crystal; space group; theory; result
P63/mmc WSe2(0001) on Cmcm Ta3N5(023); -; ML-r2SCAN+rVV10 with HSE06 band edges; hole barrier from WSe2 into Ta3N5 0.73 eV
YbInS2; R-3m; ML-HSE06; estimated band gap Eg 0.44 eV